Rough figures, taken from calculations and perturbed at random

quartz (SiO2) (space group P3221), Mg substituting for Si next to substitutional Al on the Si site
functional: approximate HSE06
remark: the host may rearrange around Al_Si–Mg_Si(+2); the host may rearrange around Mg_Si(+1); a lower state of Mg_Si(+1) may be missing
binding energy of the complex formed via Al_Si(+1) + Mg_Si(+1) → Al_Si–Mg_Si(+2): 1.94 eV

BN (space group F-43m), Be on B's site next to interstitial H
functional: approximate HSE06
transition level for 0/-2 relative to the VBM: 5.2 eV

GaAs (space group F-43m), interstitial O atom with charge 0, zinc-blende
functional: approximate HSE06
long-range migration barrier (in all three dimensions): 1.53 eV

bulk 2H-WSe2, nearest-neighbor pair of a hydrogen interstitial and phosphorus replacing a selenium atom
functional: approximate HSE06
binding energy (positive if they attract) (between neutral defects): 3 eV

bulk 2H-WS2, Nb on the W sublattice next to the S monovacancy
functional: approximate HSE06
E_B (neutral): 0.2 eV

silicon, As on the Si sublattice directly beside F at an interstitial site
functional: approximate HSE06
binding energy evaluated at mid-gap: 0.14 eV

monoclinic HfO2, F_i interstitial beside Sn replacing a Hf atom
functional: approximate HSE06
remark: Sn_Hf–F_i can rearrange into a lower defect
0/-1 transition level relative to the CBM (downward): 4.54 eV

Ga2O3, 0 state of He_i, β-phase
functional: approximate HSE06
migration energy (along [0 1 0]): 0.91 eV

wurtzite AlN, Ga_Al substitution beside boron on the aluminum site
functional: approximate HSE06
+1/0 level relative to the VBM: 0.71 eV

Hf0.5Zr0.5O2 in hafnia's polar orthorhombic form, with Hf and Zr in alternate (001) planes, Y-on-Zr substitution and one Ti atom in place of a host Hf atom side by side
functional: approximate HSE06
-2/-3 ionization level above the VBM: 5.26 eV

periclase (MgO), complex of the O monovacancy and a vacant O site at nearest-neighbour separation
functional: approximate HSE06
charge-neutral pair binding energy: 0.16 eV

zinc-blende ZnTe, B on interstitial sites in charge state +1
functional: approximate r2SCAN
migration barrier (in all three dimensions): 0.59 eV

4H-SiC (space group P63mc), oxygen substituting for carbon next to a sulfur atom occupying a carbon site
functional: approximate HSE06
transition level for +2/+1 relative to the VBM: 2.64 eV

bixbyite In2O3, Si on In's site next to Zn on In's site
functional: approximate HSE06
+1/0 level relative to the VBM: 0.72 eV

B4 ZnO, vacancy on the Zn sublattice next to the Sn-on-Zn substitution
functional: approximate HSE06
fixed-charge binding energy for Sn_Zn(+2) + v_Zn(-2) → Sn_Zn–v_Zn(0): 2.13 eV

Sc2O3 (space group Ia-3), migration of interstitial In, bixbyite, charge +3
functional: approximate r2SCAN
long-range migration barrier (in all three dimensions): 1.8 eV

zinc-blende CdTe, Ag_Cd-As_Te pair
functional: approximate HSE06
remark: the host may rearrange around As_Te(+1)
energy lowering upon pairing, Ag_Cd(0) + As_Te(+1) + h⁺ → Ag_Cd–As_Te(+2): 1.25 eV

InGaZnO4 (space group P2/m), S migration by the interstitial mechanism, ordered crystalline, charge 0
functional: approximate HSE06
migration barrier (along [0 1 0]): 0.35 eV

α-Al2O3 (space group R-3c), Ge_Al-Hf_Al pair
functional: approximate HSE06
transition level above valence band (+2/0): 4.63 eV

β-Si3N4, V_N vacancy paired with interstitial H
functional: approximate HSE06
complex binding energy for total charge -3: 0.51 eV

GaSb, +1 state of diffusing Ag interstitials, zinc-blende
functional: approximate r2SCAN
long-range migration barrier (in all three dimensions): 0.05 eV

monoclinic ZrO2, O vacancy
functional: approximate HSE06
0/-1 thermodynamic level (from VBM): 4.99 eV

Co (space group P63/mmc), Pd on Co moving with a neighbouring V_Co, hcp
functional: approximate r2SCAN
migration barrier (in all three dimensions): 0.83 eV

α-GaN, F_i-H_i pair
functional: approximate HSE06
remark: F_i–H_i can rearrange into a lower defect; F_i can rearrange into a lower defect
association energy for F_i(-1) + H_i(+1) → F_i–H_i(0): 1.43 eV